| crystal | theory | remark | interfacial work of separation [J/m2] |
|---|---|---|---|
| RuAl (110)/InTaO4 (010) (wolframite structure) | ML-r2SCAN+rVV10 | this method failed a lab check | 1.70 |
| Pt (111)/InTaO4 (010) (wolframite structure) | ML-r2SCAN+rVV10 | this method failed a lab check | 1.34 |
| Cu (111)/Li2O (111) (antifluorite structure) | ML-r2SCAN+rVV10 | this method failed a lab check | 0.62 |
| Pd(111) on Al-ended Nb2AlC(0001) (211 MAX structure) | ML-r2SCAN+rVV10 | this method failed a lab check | 4.76 |
| Zn(0001) on SiC(110) (zinc blende structure) | ML-r2SCAN+rVV10 | this method failed a lab check | 1.82 |
| Os (0001)/YVO4 (100) (zircon structure) | ML-r2SCAN+rVV10 | this method failed a lab check | 1.01 |
| TiAl (101)/LaGaO3 (120) (orthorhombic perovskite structure) | ML-r2SCAN+rVV10 | this method failed a lab check | 2.09 |
| Pd (111)/B-terminated TiB2 (0001) (aluminium diboride structure) | ML-r2SCAN+rVV10 | this method failed a lab check | 4.51 |
| Al (001)/OsO2 (101) (rutile structure) | ML-r2SCAN+rVV10 | this method failed a lab check | 3.46 |
| Mo (110)/PdCoO2 (01−12) (delafossite structure) | ML-r2SCAN+rVV10 | this method failed a lab check | 3.50 |
| NiAl (110)/LiF (110) (rock salt structure) | ML-r2SCAN+rVV10 | this method failed a lab check | 0.59 |
| Co (0001)/NaTaO3 (010) (orthorhombic perovskite structure) | ML-r2SCAN+rVV10 | this method failed a lab check | 0.72 |
| Pd (111)/Li2O (111) (antifluorite structure) | ML-r2SCAN+rVV10 | this method failed a lab check | 0.83 |
| Ba (110)/Sr-terminated SrVO3 (001) (cubic perovskite structure) | ML-r2SCAN+rVV10 | this method failed a lab check | 1.08 |
| CuPd(110) on Y2O3(110) (bixbyite structure) | ML-r2SCAN+rVV10 | this method failed a lab check | 1.39 |
| In(101) on MoB(112) (α-MoB structure) | ML-r2SCAN+rVV10 | this method failed a lab check | 2.06 |
| Al (001)/LaInO3 (100) (orthorhombic perovskite structure) | ML-r2SCAN+rVV10 | this method failed a lab check | 1.93 |
| W (110)/Mo2N (101) (anti-anatase structure) | ML-r2SCAN+rVV10 | this method failed a lab check | 4.76 |
| Ca (001)/PtSi (210) (MnP structure) | ML-r2SCAN+rVV10 | this method failed a lab check | 2.45 |
| Mg (0001)/Na2O (111) (antifluorite structure) | ML-r2SCAN+rVV10 | this method failed a lab check | 0.30 |
| Zn (0001)/TiO2 (110) (brookite structure) | ML-r2SCAN+rVV10 | this method failed a lab check | 0.60 |
| Au (001)/BaF2 (111) (fluorite structure) | ML-r2SCAN+rVV10 | this method failed a lab check | 0.46 |
| Pd(111) on Pd-ended PdCoO2(0001) (delafossite structure) | ML-r2SCAN+rVV10 | this method failed a lab check | 4.18 |
| Ba (110)/GeO2 (0001) (quartz structure) | ML-r2SCAN+rVV10 | this method failed a lab check | 2.01 |